Surrogate-model predictions

crystal  symmetry  case  method  remark  result
o-HfO₂  Pca2₁  nearest-neighbor Na_Hf–Fe_Hf pair  ML-hybrid DFT (HSE06)  shallow levels aren't counted  (-/2-) level relative to the valence band maximum 1.5 eV
cubic Sc₂O₃  -  nearest-neighbor Cuᵢ–Li_Sc pair  surrogate hybrid DFT (HSE06)  shallow levels aren't counted  (-/3-) level relative to the valence band maximum 5.66 eV